## MoN/AlGaN2(0001) contact
ML-r²SCAN results
interfacial energy σ: -1.90 J/m2

## Ba4CaMn2MoO12 (R3m)
ML-r2SCAN+U and HSE06 results
static dielectric constant ε0: 24.4

## Sn7GeO16 (Immm), interstitial Li
an ML model of the study of a defect (r2SCAN, against HSE06's band edges) results
remark: further charges may be stable
mid-gap defect formation energy in the most favourable chemical-potential limit: -0.71 eV

## Lu3Mn4Co3Rh2S14 (P3m1)
ML-r²SCAN results
static dielectric constant ε0: 15.1

## AlOF (P43212)
ML-r2SCAN+rVV10 results
remark: without LO-TO splitting
highest-frequency Γ mode without LO–TO splitting: 898 1/cm

## V2Ga5 on CdS(10-10)
ML-r2SCAN with HSE06 band edges results
remark: this method failed a lab check
Schottky barrier to the conduction band: 0.16 eV

## Fm-3m Pt(111)/P6_3/m Sr3GaN3(0001) contact
ML-r2SCAN+rVV10 with HSE06 band edges results
remark: this method failed a lab check
Schottky barrier to the conduction band: -0.15 eV

## P31c Si3N4(10-10) deposited on P-4m2 AlGaAs2(100) [zincblende (110)]
ML-r2SCAN+rVV10 results
remark: this method failed a lab check
work per unit area to separate the interface into two free surfaces: 1.88 J/m2